Machine-learning estimates, not calculations

Task: estimate the ML-predicted r2SCAN+rVV10 result for orthorhombic Rb$_{2}$S$_{3}$(010) with a cubic LaZn(110) overlayer (remark: this method failed a lab check: work of separation).
Answer: work of separation 2.46 J/m²

Q: What does ML-predicted r2SCAN+rVV10 give for P21/m HfTe3(001) on P63/mmc RhTe(10-10)?
A: The work of separation is 0.4 J/m².

Task: estimate the ML-predicted r2SCAN+rVV10 result for rhombohedral NaScO$_{2}$(0001) with a face-centered cubic Pb(111) overlayer (remark: this method failed a lab check: work of separation).
Answer: work of separation 0.51 J/m²

Q: What does ML-predicted r2SCAN+rVV10 give for rhombohedral NaErS$_{2}$(0001) with a rhombohedral MoB$_{2}$(10$\bar{1}$1) overlayer (remark: this method failed a lab check: work of separation)?
A: The work of separation is 1.12 J/m².

Task: estimate the ML-predicted r2SCAN+rVV10 result for rhombohedral NaRhO$_{2}$(10$\bar{1}$4) with a rhombohedral SrZrN$_{2}$(10$\bar{1}$4) overlayer.
Answer: work of separation 1.14 J/m²

Task: estimate the ML-predicted r2SCAN+rVV10 result for orthorhombic Ti$_{3}$B$_{4}$(001) with an orthorhombic PtSi(101) overlayer.
Answer: work of separation 3.6 J/m²

Q: What does ML-predicted r2SCAN+rVV10 give for Pm-3m PrCd(100) on Pm-3m SrZrO3(100) (remark: this method failed a lab check: work of separation)?
A: The work of separation is 1.64 J/m².

Q: What does ML-predicted r2SCAN+rVV10 give for γ-Ni(110) with an orthorhombic Y$_{4}$C$_{5}$(010) overlayer?
A: The work of separation is 3.56 J/m².

Task: estimate the ML-predicted r2SCAN+rVV10 result for Fm-3m Au(110) on I41/amd ThSiO4(110) (remark: this method failed a lab check: work of separation).
Answer: work of separation 0.75 J/m²

Task: estimate the ML-predicted r2SCAN+rVV10 result for cubic PbS(110) with a face-centered cubic Al(110) overlayer (remark: this method failed a lab check: work of separation).
Answer: work of separation 0.97 J/m²